Please note that all values here are machine-learned estimates of the indicated method's results, not actual calculations or measurements. Some random noise has been added.

Our estimated r2SCAN estimate of the relaxed work of adhesion for an interface holding 4.6 atoms of N per square nanometre between Ta(110) and rock salt-type BaO(110) (remark: not checked against measurements) is 1.39 J/m².
With estimated r2SCAN, the dopant segregation energy (positive if the dopant prefers the semiconductor interior to every interface site) for the Be-on-Ge substitution at the Ge(001) face beneath a layer of Pd (remark: an idealized interface) is about -0.64 eV.
The interfacial work of separation (both surfaces relaxed, impurity retained by the one that binds it more strongly) for a film of In(101) on ZrO2(111) (baddeleyite structure) with O at a coverage of 1/2 ML at the interface (remark: not checked against measurements), according to estimated r2SCAN, is about 1.3 J/m2.
The neutral-state binding energy for the nearest-neighbour configuration of the Al_Ge substitutional defect and H occupying one Si site in SiGe (F-43m), according to estimated HSE06, is 1.3 eV.
For reference, the estimated r2SCAN dopant segregation energy for an interstitial Nb atom at the interface of Ge(001) with an overlayer of Nb3Au2 (relaxed from COD 1510447) (remark: an idealized interface) is -2.5 eV.
Note on an interstitial Sc atom at the Ge(001) face beneath a layer of Zr (remark: an idealized interface): segregation energy per atom (most stable interface position minus a position inside the semiconductor) with estimated r2SCAN is -3.2 eV.
Entry for pseudobrookite-type Ta3N5(011) covered first with 0.87 ML of Al and then with Ag(111) (remark: this method failed its lab check): estimated r2SCAN+rVV10 film-substrate work of separation (including relaxation, with the impurity remaining on the surface where it is more stable) = 1.8 J/m2.
Note on the CuAu(101)/B-ended NbB2(0001) (aluminium diboride structure) interface with Zr at a coverage of 0.62 ML (remark: this method has passed no lab check, and failed one on pairs that react): relaxed work of separation with estimated r2SCAN+rVV10 is 4.2 J/m2.
